Approximate values: calculated results with some random noise added.

The association energy for neutral defects (positive means attraction) obtained with approximate HSE for In$_{Si}$-Zn$_{Si}$ in c-Si is about 1.55 eV.
Modelling Mg on C's site next to N on C's site in C (Fd-3m) with approximate HSE, one finds that the association energy for neutral defects (positive means attraction) is about 4.99 eV.
[approximate HSE] The metastable (0/−1) acceptor level below the conduction band for the point defect H$_{i}$ in B1 MgO is 2.76 eV.
The approximate r²SCAN result for the three-dimensional migration energy of fluorine hopping between interstitial positions in fcc Cu (Fm$\bar{3}$m) is 0.49 eV.
The approximate r²SCAN prediction for the partition energy E$_{part}$ (in In$_{0.25}$Ga$_{0.75}$As − in GaAs) of Te in place of As at the interface of In0.25Ga0.75As on GaAs(001) (1.56×10¹⁴ per cm²) is -0.35 eV.
This section concerns diffusion of niobium-site gallium via niobium vacancies in bcc Nb (Im$\bar{3}$m), whose activation energy for diffusion (E$_a$) in approximate r²SCAN is 3.57 eV.
For the three-dimensional diffusion barrier (upper limit) of Zr migration by the interstitial mechanism in AlN (P63mc, wurtzite, charge +4) (remark: In r2SCAN a form with the displaced host atom further from the guest, or the host further rearranged, lies up to 0.6 eV below the lowest compact form), approximate r²SCAN yields about 2.55 eV.
Our approximate r²SCAN estimate of the segregation energy normalised per defect for the second structural variant of the Σ19(331) boundary in rhodium with hydrogen in interstitial position 2 and oxygen replacing the host atom at the small-volume site (3-fold cell) is about -0.59 eV.
Density functional theory with approximate r²SCAN puts the ΔE$_{seg}$ (GaN bulk → interface) for O incorporated on the N sublattice at the Al$_{0.25}$Ga$_{0.75}$N-on-GaN(0001) interface (0.95·10¹⁴ at./cm²) at about 0.01 eV.
For a system consisting of interfacial B occupying Ga or In lattice sites in the In$_{0.25}$Ga$_{0.75}$As/GaAs(001) heterostructure (0.78·10¹⁴ at./cm²), the approximate r²SCAN shift of the VBO and CBO (In$_{0.25}$Ga$_{0.75}$As − GaAs) is 0.00 eV.
